Task: estimate the ML-r2SCAN, of the electrons alone, at long wavelengths result for Ag₃SeF (R3).
Answer: refractive index anisotropy (Δn) 0.05

Task: estimate the ML-HSE06 hybrid DFT result for Ca₆Sc₂O₉ (P3̄1m).
Answer: refractive index anisotropy (Δn) 0.02

Q: What does ML-r2SCAN and r2SCAN+rVV10 give for rubidium carbonate (C2/m)?
A: The refractive index anisotropy (Δn) is 0.10.

Q: What does ML-r2SCAN and r2SCAN+rVV10 give for Mn₂GeSe₄ (I4̄)?
A: The refractive index anisotropy (Δn) is 0.04.